# Properties predicted by machine learning for known or invented materials (not calculations)

We ran ML-r2SCAN meta-GGA on a (0001)-oriented surface of KLaPo$_2$ in R$\bar{3}$m, No. 166 (from the bulk band edges) and found that its ionization energy is 2.51 eV.